Surrogate-model predictions

We ran ML-estimated r2SCAN+rVV10 on rock-salt protactinium nitride (100) grown on perovskite potassium magnesium hydride (100) (remark: this method failed a lab check: work of separation) and found that its work of separation is 0.4 J/m².

We ran ML-estimated r2SCAN+rVV10 on cubic strontium titanate (110) grown on PuBr3-type dysprosium chloride (010) and found that its work of separation is 0.4 J/m².

We ran ML-estimated r2SCAN+rVV10 on lanthanum(111) on a baryte-structured barium sulfate (100) substrate (remark: this method failed a lab check: a work of adhesion's change between two substrates) and found that its work of separation is 0.99 J/m².

We ran ML-estimated r2SCAN+rVV10 on hexagonal ruthenium(101̄1) grown on trigonal BaMg₂Bi₂(0001) (remark: this method failed a lab check: work of separation) and found that its work of separation is 2.31 J/m².

We ran ML-estimated r2SCAN+rVV10 on δ-Ni₂Si(100) grown on monoclinic Ta₂Se₃(101̄) and found that its work of separation is 1.51 J/m².

When tantalum nitride (101̄0) (P6̄2m) grown on orthorhombic palladium monosilicide (011) is calculated with ML-estimated r2SCAN+rVV10, the work of separation is 2.97 J/m².

We ran ML-estimated r2SCAN+rVV10 on orthorhombic magnesium germanium nitride (010) grown on orthorhombic Ge₂ON₂(110) and found that its work of separation is 3.56 J/m².

We ran ML-estimated r2SCAN+rVV10 on C49 zirconium disilicide (010) grown on tetragonal AlGaAs₂(001) [zincblende (100)] (remark: this method failed a lab check: work of separation) and found that its work of separation is 2.27 J/m².

When tetragonal Nb₅Te₄(100) grown on tetragonal TaMoN(001) is calculated with ML-estimated r2SCAN+rVV10, the work of separation is 0.61 J/m².

When kagome CoSn(0001) grown on tetragonal ditantalum silicide (112) is calculated with ML-estimated r2SCAN+rVV10, the work of separation is 4.59 J/m².

We ran ML-estimated r2SCAN+rVV10 on cubic hafnium nitride (100) grown on tetragonal Ta₄N₅(001) and found that its work of separation is 4.6 J/m².

We ran ML-estimated r2SCAN+rVV10 on stannite Cu₂CdGeTe₄(001) grown on orthorhombic platinum dioxide (110) and found that its work of separation is 1.06 J/m².